Ir1 Pt2 Si3 Y3 (P-62m, no. 189) was studied in ML-PBEsol+SOC, where its bulk resistivity at room temperature equals 37.3 μΩ-cm.